Surrogate-model predictions

Compound & Case & Method & Migration energy [eV] \\
\hline
3C-SiC & As(i)^-1 & estimated HSE06 & 1.95 \\